A fitted model's guesses for materials that may not exist (not first-principles results).

Crystal & Method & Remark & Result \\
\hline
gallium nitride with an amorphous ZrO$_{0.8}$N$_{0.8}$ overlayer & ML-r2SCAN with hybrid band edges & a learned potential made the glass; this method failed a lab check & conduction-edge offset (Zr$_{1}$O$_{0.8}$N$_{0.8}$ minus GaN) 0.30 eV \\
1L tungsten diselenide with an amorphous Y$_{0.9}$Ti$_{0.1}$O$_{1.55}$ overlayer & ML-r2SCAN with hybrid band edges & a learned potential made the glass; this method failed a lab check & conduction-edge offset (Y$_{0.9}$Ti$_{0.1}$O$_{1.55}$ minus WSe$_{2}$) 2.66 eV \\
amorphous Ge0.9Sc0.1O1.42N0.35 on GaN & ML-r2SCAN with hybrid band edges & a learned potential made the glass; this method failed a lab check & conduction-edge offset (Ge$_{0.9}$Sc$_{0.1}$O$_{1.42}$N$_{0.35}$ minus GaN) 0.85 eV \\
gallium nitride with an amorphous Ga$_{0.7}$Mg$_{0.3}$O$_{1.7}$ overlayer & ML-r2SCAN with hybrid band edges & a learned potential made the glass; this method failed a lab check & conduction-edge offset (Ga$_{0.7}$Mg$_{0.3}$O$_{1.7}$ minus GaN) 0.75 eV \\
gallium nitride with an amorphous P$_{0.6}$Ta$_{0.4}$O$_{1.9}$ overlayer & ML-r2SCAN with hybrid band edges & a learned potential made the glass; this method failed a lab check & conduction-edge offset (P$_{0.6}$Ta$_{0.4}$O$_{1.9}$ minus GaN) 2.50 eV \\
silicon with an amorphous Al$_{0.8}$B$_{0.2}$O$_{1.5}$ overlayer & ML-r2SCAN with hybrid band edges & a learned potential made the glass; this method failed a lab check & conduction-edge offset (Al$_{0.8}$B$_{0.2}$O$_{1.5}$ minus Si) 1.84 eV \\
germanium with an amorphous Hf$_{x}$Ge$_{1-x}$O$_{2}$ (x = 0.8) overlayer & ML-r2SCAN with hybrid band edges & a learned potential made the glass; this method failed a lab check & conduction-edge offset (Hf$_{0.8}$Ge$_{0.2}$O$_{2}$ minus Ge) 2.53 eV \\
4H-SiC with an amorphous Dy$_{0.8}$Si$_{0.2}$O$_{1.6}$ overlayer & ML-r2SCAN with hybrid band edges & a learned potential made the glass; this method failed a lab check; 4f levels left out & conduction-edge offset (Dy$_{0.8}$Si$_{0.2}$O$_{1.6}$ minus 4H-SiC) 0.64 eV \\
gallium nitride with an amorphous Mg$_{0.8}$Hf$_{0.2}$O$_{1.2}$ overlayer & ML-r2SCAN with hybrid band edges & a learned potential made the glass; this method failed a lab check & conduction-edge offset (Mg$_{0.8}$Hf$_{0.2}$O$_{1.2}$ minus GaN) 1.24 eV \\
amorphous Ta0.7Ti0.3O2.35 on monolayer MoS2 & ML-r2SCAN with hybrid band edges & a learned potential made the glass; this method failed a lab check & conduction-edge offset (Ta$_{0.7}$Ti$_{0.3}$O$_{2.35}$ minus MoS$_{2}$) 0.90 eV \\
gallium nitride with an amorphous MgO$_{0.61}$N$_{0.26}$ overlayer & ML-r2SCAN with hybrid band edges & a learned potential made the glass; this method failed a lab check & conduction-edge offset (Mg$_{1}$O$_{0.61}$N$_{0.26}$ minus GaN) -0.05 eV \\
germanium with an amorphous Sc$_{0.8}$Ti$_{0.2}$O$_{1.37}$N$_{0.15}$ overlayer & ML-r2SCAN with hybrid band edges & a learned potential made the glass; this method failed a lab check & conduction-edge offset (Sc$_{0.8}$Ti$_{0.2}$O$_{1.37}$N$_{0.15}$ minus Ge) 2.00 eV \\
gallium nitride with an amorphous Hf$_{x}$Ge$_{1-x}$O$_{2}$ (x = 0.6) overlayer & ML-r2SCAN with hybrid band edges & a learned potential made the glass; this method failed a lab check & conduction-edge offset (Hf$_{0.6}$Ge$_{0.4}$O$_{2}$ minus GaN) 1.71 eV \\
InGaAs$_{2}$ with an amorphous thulium tantalate overlayer & ML-r2SCAN with hybrid band edges & a learned potential made the glass; this method failed a lab check; 4f levels left out & conduction-edge offset (TmTaO$_{4}$ minus InGaAs$_{2}$) 2.53 eV \\
1L tungsten disulfide with an amorphous Si$_{x}$Ti$_{1-x}$O$_{2}$ (x = 0.8) overlayer & ML-r2SCAN with hybrid band edges & a learned potential made the glass; this method failed a lab check & conduction-edge offset (Si$_{0.8}$Ti$_{0.2}$O$_{2}$ minus WS$_{2}$) 1.45 eV \\
indium phosphide with an amorphous AlGaO$_{3}$ overlayer & ML-r2SCAN with hybrid band edges & a learned potential made the glass; this method failed a lab check & conduction-edge offset (AlGaO$_{3}$ minus InP) 1.48 eV \\
amorphous Ta0.9Si0.1O2.45 on 3C-SiC & ML-r2SCAN with hybrid band edges & a learned potential made the glass; this method failed a lab check & conduction-edge offset (Ta$_{0.9}$Si$_{0.1}$O$_{2.45}$ minus 3C-SiC) 1.40 eV \\
4H-SiC with an amorphous Sc$_{0.6}$P$_{0.4}$O$_{1.9}$ overlayer & ML-r2SCAN with hybrid band edges & a learned potential made the glass; this method failed a lab check & conduction-edge offset (Sc$_{0.6}$P$_{0.4}$O$_{1.9}$ minus 4H-SiC) 2.16 eV \\
amorphous In0.6Mg0.4O1.3 on In2AsP & ML-r2SCAN with hybrid band edges & a learned potential made the glass; this method failed a lab check & conduction-edge offset (In$_{0.6}$Mg$_{0.4}$O$_{1.3}$ minus In$_{2}$AsP) 0.25 eV \\
1L tungsten disulfide with an amorphous Zn$_{0.9}$Hf$_{0.1}$O$_{1.1}$ overlayer & ML-r2SCAN with hybrid band edges & a learned potential made the glass; this method failed a lab check & conduction-edge offset (Zn$_{0.9}$Hf$_{0.1}$O$_{1.1}$ minus WS$_{2}$) 0.39 eV \\
1L tungsten disulfide with an amorphous La$_{0.9}$Hf$_{0.1}$O$_{0.94}$N$_{0.4}$ overlayer & ML-r2SCAN with hybrid band edges & a learned potential made the glass; this method failed a lab check & conduction-edge offset (La$_{0.9}$Hf$_{0.1}$O$_{0.94}$N$_{0.4}$ minus WS$_{2}$) 2.30 eV \\
silicon with an amorphous Ta$_{0.7}$Tm$_{0.3}$O$_{2.2}$ overlayer & ML-r2SCAN with hybrid band edges & a learned potential made the glass; this method failed a lab check; 4f levels left out & conduction-edge offset (Ta$_{0.7}$Tm$_{0.3}$O$_{2.2}$ minus Si) 0.87 eV \\
4H-SiC with an amorphous Hf$_{0.6}$Tb$_{0.4}$O$_{1.8}$ overlayer & ML-r2SCAN with hybrid band edges & a learned potential made the glass; this method failed a lab check; 4f levels left out & conduction-edge offset (Hf$_{0.6}$Tb$_{0.4}$O$_{1.8}$ minus 4H-SiC) 0.54 eV \\
SiGe$_{3}$ with an amorphous Sc$_{0.8}$Ti$_{0.2}$O$_{1.16}$N$_{0.29}$ overlayer & ML-r2SCAN with hybrid band edges & a learned potential made the glass; this method failed a lab check & conduction-edge offset (Sc$_{0.8}$Ti$_{0.2}$O$_{1.16}$N$_{0.29}$ minus SiGe$_{3}$) 1.52 eV \\
4H-SiC with an amorphous Nd$_{2}$Ba$_{2}$O$_{5}$ overlayer & ML-r2SCAN with hybrid band edges & a learned potential made the glass; this method failed a lab check; 4f levels left out & conduction-edge offset (Nd$_{2}$Ba$_{2}$O$_{5}$ minus 4H-SiC) -0.40 eV \\
indium arsenide with an amorphous Al$_{0.9}$Nb$_{0.1}$O$_{1.6}$ overlayer & ML-r2SCAN with hybrid band edges & a learned potential made the glass; this method failed a lab check & conduction-edge offset (Al$_{0.9}$Nb$_{0.1}$O$_{1.6}$ minus InAs) 3.30 eV \\
InGaP$_{2}$ with an amorphous Ti$_{0.7}$Hf$_{0.3}$O$_{1.71}$N$_{0.19}$ overlayer & ML-r2SCAN with hybrid band edges & a learned potential made the glass; this method failed a lab check & conduction-edge offset (Ti$_{0.7}$Hf$_{0.3}$O$_{1.71}$N$_{0.19}$ minus InGaP$_{2}$) 0.67 eV \\
gallium arsenide with an amorphous B$_{0.8}$Si$_{0.2}$O$_{1.6}$ overlayer & ML-r2SCAN with hybrid band edges & a learned potential made the glass; this method failed a lab check & conduction-edge offset (B$_{0.8}$Si$_{0.2}$O$_{1.6}$ minus GaAs) 4.23 eV \\
4H-SiC with an amorphous strontium hafnate overlayer & ML-r2SCAN with hybrid band edges & a learned potential made the glass; this method failed a lab check & conduction-edge offset (SrHfO$_{3}$ minus 4H-SiC) 0.20 eV \\
1L tungsten diselenide with an amorphous HfO$_{1.71}$P$_{0.19}$ overlayer & ML-r2SCAN with hybrid band edges & a learned potential made the glass; this method failed a lab check & conduction-edge offset (Hf$_{1}$O$_{1.71}$P$_{0.19}$ minus WSe$_{2}$) 1.59 eV \\
4H-SiC with an amorphous Al$_{0.9}$Ba$_{0.1}$O$_{1.05}$N$_{0.26}$ overlayer & ML-r2SCAN with hybrid band edges & a learned potential made the glass; this method failed a lab check & conduction-edge offset (Al$_{0.9}$Ba$_{0.1}$O$_{1.05}$N$_{0.26}$ minus 4H-SiC) 0.74 eV \\
gallium antimonide with an amorphous Sc$_{0.6}$Si$_{0.4}$O$_{0.38}$N$_{0.88}$ overlayer & ML-r2SCAN with hybrid band edges & a learned potential made the glass; this method failed a lab check & conduction-edge offset (Sc$_{0.6}$Si$_{0.4}$O$_{0.38}$N$_{0.88}$ minus GaSb) 1.79 eV \\